ML estimates for real and hypothetical materials (not first-principles results)

U2Mn2C3 (C2/m) by ML-r2SCAN meta-GGA => formation energy from the elements -0.24 eV/atom
Ho2Nb2Ga2Ge9 (P4mm, tetragonal) by ML-r2SCAN meta-GGA => formation energy from the elements -0.39 eV/atom
Ba4Zn9Ge3Pd8 (Cmcm, orthorhombic) by ML-r2SCAN+rVV10 => formation energy from the elements -0.55 eV/atom
NaGaTi2O6 (R3, rhombohedral) by ML-r2SCAN meta-GGA => formation energy from the elements -2.82 eV/atom
CoV2O6 (P42/m, tetragonal) by ML-r2SCAN+U => formation energy from the elements -2.08 eV/atom
SbTeO4 (P1) by ML-r2SCAN+rVV10 => formation energy from the elements -1.25 eV/atom
Hf9Nb2Mo4W3 (P-4m2, tetragonal) by ML-r2SCAN meta-GGA => formation energy from the elements 0.00 eV/atom
Ni2SnTe3 (P21) by ML-r2SCAN meta-GGA => formation energy from the elements -0.22 eV/atom
AlInAs3H3S9 (C2, monoclinic) by ML-r2SCAN meta-GGA => formation energy from the elements -0.41 eV/atom
Ga4NiAg12Pd3N4 (Pca21, orthorhombic) by ML-r2SCAN meta-GGA => formation energy from the elements -0.04 eV/atom
NaTaCd4S4(BS3)2 (P1) by ML-r2SCAN meta-GGA => formation energy from the elements -0.76 eV/atom
Be2GaW2 (Immm, orthorhombic) by ML-r2SCAN meta-GGA => formation energy from the elements 0.04 eV/atom